Approximate values from a learned model for known or invented materials (not simulated directly):

compound	space group	system	functional	remark	result
crystalline WC/HfSiO4 interface	-	-	ML-r2SCAN meta-GGA	a learned potential made the glass; this method failed a lab check	effective work function 4.52 eV
Ca9Nb7O24	P-3m1	-	ML-r2SCAN meta-GGA	-	bulk modulus B_0 158 GPa
hexagonal ZnO(11-20)/rhombohedral Sb2Te3(0001)	-	-	ML-r2SCAN+rVV10	this method failed a lab check	ideal work of separation 0.46 J m⁻²
Ta(110) on Ti-terminated 312 MAX-structured Ti3SiC2(0001)	-	-	ML-r2SCAN+rVV10	this method failed a lab check	ideal work of separation 4.80 J m⁻²
Tb2SeS2 (111) surface	Pnma	-	ML-r2SCAN meta-GGA	-	surface formation energy 0.68 J m⁻²
ordered Sr0.5Ca0.5Cu2Si2	I4/mmm	-	ML-DFT (PBEsol)	-	G-modulus 57 GPa
magnesium vanadium gallium oxide Mg8V7GaO27	Cmcm	-	ML-r2SCAN meta-GGA	-	r2SCAN high-frequency relative permittivity 3.69
intermetallic MgAgIn (001) surface	Pnma	-	ML-r2SCAN+rVV10	-	surface formation energy 0.94 J m⁻²
Hf4CuSi4/α-Ga2O3(0001) Schottky junction	-	-	ML-r2SCAN with HSE06 band edges	this method failed a lab check	Schottky barrier to the conduction band 0.08 eV
PdSn4/CdTe(001) Schottky junction	-	-	ML-r2SCAN with HSE06 band edges	this method failed a lab check	Schottky barrier to the conduction band 0.33 eV
interface of InxGa1−xAs (x = 0.6875) with In0.6875Al0.125Ga0.1875As grown on InAs(001)	-	-	ML-HSE06 + spin-orbit coupling	this method failed a lab check	conduction band offset (In0.6875Al0.125Ga0.1875As relative to In0.6875Ga0.3125As) 0.16 eV
RhAs/AlN(0001) Schottky junction	-	-	ML-r2SCAN with HSE06 band edges	this method failed a lab check	Schottky barrier to the conduction band 2.35 eV
lanthanum gadolinium tungsten carbide La2GdW3C6	P21	(021) facet	an ML model of the study of adsorption in HSE06+D4 (starting from r2SCAN's structures)	-	H adsorption energy (HSE06+D4) -1.26 eV
CaGe/SiGe(001) Schottky junction	-	-	ML-r2SCAN with HSE06 band edges	this method failed a lab check	Schottky barrier to the conduction band 0.63 eV
Y12Nb4Te2P9S3	I-4	-	ML-r2SCAN+rVV10	-	estimated electronic band gap 0.00 eV
Al0.53Mg0.22Sn0.13Ge0.12O1.515 glass	-	-	ML-r2SCAN+rVV10	a learned potential made the glass	ΔE_form -2.72 eV atom⁻¹
Ru(0001) on rutile-structured MgF2(101)	-	-	ML-r2SCAN+rVV10 with HSE06 band edges	-	Schottky barrier to the conduction band 3.40 eV
MoIr/CdTe(110) Schottky junction	-	-	ML-r2SCAN meta-GGA	-	interfacial energy per unit area (γ_int) 1.56 J m⁻²
ZrVSi/Si(110) Schottky junction, with interfacial O	-	-	ML-r2SCAN with HSE06 band edges	this method failed a lab check	Schottky barrier to the conduction band 0.36 eV
Ga3Ni3Se2S4Cl3	R3m	-	ML-HSE06 hybrid DFT	-	estimated electronic band gap 2.10 eV
monolayer Bi2Se3 on IrTe2	-	-	ML-r2SCAN+rVV10 with HSE06 band edges	this method failed a lab check	Schottky barrier to the conduction band -0.40 eV
Cr2OF3	Cm	-	ML-r2SCAN+U	-	estimated electronic band gap 1.47 eV
ordered In0.75Al1.25O3	Ia-3d	oxygen monovacancy	ML-DD-RSH-CAM	further charges may be stable	trap level E_t − E_v (+1/0) 4.81 eV
La2MgAu3Sn4	P-4m2	-	ML-r2SCAN meta-GGA	-	estimated electronic band gap 0.00 eV